Output of a DFT surrogate for possibly hypothetical materials (not first-principles results):

monoclinic InGa<sub>8</sub>Al<sub>2</sub> (space group C2/m, no. 12)
functional: ML-r²SCAN
spectral width of the hyperbolic regime: 0.00 eV

ScRh3Al (space group P21/m)
functional: ML-r²SCAN
spectral width of the hyperbolic regime: 0.00 eV

orthorhombic La<sub>11</sub>Si<sub>6</sub>GeIr<sub>3</sub>Pt<sub>3</sub> (space group Pnma, no. 62)
functional: ML-r²SCAN
spectral width of the hyperbolic regime: 0.00 eV

tetragonal TiAu<sub>2</sub>V (space group P4/mmm, no. 123)
functional: ML-r²SCAN
spectral width of the hyperbolic regime: 0.00 eV